Estimated by a model fitted to DFT

Within ML-HSE06, the Ga_Mg-Ni_Mg complex in rock-salt MgO (remark: shallow levels aren't counted) is found to have a thermodynamic +2/+1 level above the valence band of 0.91 eV.
The C_As–V_As complex, q = 0 in GaAs (zinc-blende) was studied in ML-r2SCAN, where its migration barrier equals 2.6 eV.
Within ML-HSE06, the N_Si substitutional defect and C substituting for Si side by side in zinc-blende SiGe (an ordered alloy) (remark: shallow levels aren't counted) is found to have a (+1/0) level measured from the valence band maximum of 0.27 eV.
Sc on Zr's site next to W on Zr's site in monoclinic ZrO2 was studied in estimated HSE06 (remark: shallow levels aren't counted), where its position of the +1/0 level above the VBM equals 3.16 eV.
Within ML-predicted HSE06, N on Ge's site next to interstitial Ni in diamond-cubic Ge (Fd-3m) (remark: shallow levels aren't counted) is found to have a thermodynamic +1/-1 level above the valence band of 0.15 eV.
Within ML-HSE06, the C_Al-Ge_Al complex in wurtzite AlN (P63mc) is found to have a binding energy (attraction positive) for C_Al(-1) + Ge_Al(-1) → C_Al–Ge_Al(-2) of 1.75 eV.
Within ML-predicted r2SCAN, O-site F with an adjacent O vacancy with charge +3 in SrTiO3 (tetragonal) is found to have a long-range migration barrier of 0.64 eV.
Within ML-predicted HSE06, the H_i defect immediately neighbouring the K_Si substitutional defect in α-quartz SiO2 is found to have a binding energy (positive if they attract) (Fermi level at the valence band's top) of 1 eV.
Within surrogate HSE06, a B_Hf substitution next to a F atom at an interstitial site in monoclinic HfO2 is found to have a binding energy when E_F lies at mid-gap of 0.47 eV.
Within ML-estimated HSE06, a magnesium atom occupying a gallium site paired with a gallium vacancy in zinc-blende GaP is found to have a fixed-charge binding energy for Mg_Ga(-1) + v_Ga(-2) → Mg_Ga–v_Ga(-3) of -0.37 eV.
A nearest-neighbor pair of a Li atom at an interstitial site and Ag on the Hf site in HfZrO4 (Pc) (an ordered alloy) was studied in ML-estimated HSE06, where its binding energy with pair and constituents neutral equals 5.23 eV.
Within ML-estimated DFT-HSE06, Sr replacing In neighboring vanadium in an interstitial position in cubic diindium trioxide is found to have an association energy (Fermi energy at the conduction band edge, isolated defects minus complex) of 0.83 eV.
Within ML-estimated HSE06, Be on Ga's site next to Sc on In's site in crystalline InGaZnO4, with Ga and Zn ordered in rows is found to have a binding energy (attraction positive) for Be_Ga(+1) + Sc_In(0) → Be_Ga–Sc_In(+1) of 0.1 eV.
Within ML-predicted HSE06, Ag on Si's site next to Zr on Si's site in diamond cubic Si (remark: shallow levels aren't counted) is found to have a transition level below conduction band (0/-1) of 0.46 eV.
Within estimated HSE06, Mg on the Hf sublattice and a single W atom replacing Hf on neighbouring sites in HfSiO4 (I41/amd) is found to have a binding energy in the neutral charge state of 5.95 eV.
Within ML-predicted HSE06, Mo atom at an interstitial site, q = +6 in GeO2 (rutile) is found to have a migration energy of 1.67 eV.
Ti at a Ga site beside Al at a Ga site in alpha-GaN was studied in surrogate HSE06, where its binding energy (positive if they attract) (Al_Ga(0) + Ti_Ga(+1) → Al_Ga–Ti_Ga(+1)) equals 0.01 eV.
Within estimated HSE06, lithium in place of one aluminum atom paired with silicon on the aluminum site in theta-Al2O3 is found to have a binding energy associated with Li_Al(-1) + Si_Al(+1) → Li_Al–Si_Al(0) of 0.72 eV.
Interstitial vanadium diffusion in β-gallia (C2/m) (q=+4) was studied in ML-predicted HSE06, where its migration barrier equals 0.99 eV.
Within ML-predicted r2SCAN, substitutional Ge on the Zn sublattice diffusing with a Zn vacancy carrying total charge -2 in ZnS (zinc-blende) is found to have an energy barrier for diffusion (excluding formation) of 1.62 eV.
Within ML-predicted HSE06, one N atom in place of a host C atom immediately neighbouring O at a site normally held by C in diamond is found to have a charge-conserving binding energy for N_C(0) + O_C(0) → N_C–O_C(0) of 3.74 eV.
The 1NN complex of Te at a site normally held by O with substitutional B on the Zr site in zircon (ZrSiO4) was studied in surrogate HSE06 (remark: shallow levels aren't counted), where its energy of the +3/+1 transition below the conduction band bottom equals 5.17 eV.
Al on the Si sublattice in the first coordination shell of Al at a site normally held by Si in beta-Si3N4 (P63/m) was studied in surrogate HSE06, where its binding energy, neutral complex from neutral partners equals 0.31 eV.
Within estimated r2SCAN, the interstitial Ti atom with charge +1 in GaSb (zinc-blende) is found to have a hopping barrier for long-range diffusion of 1.32 eV.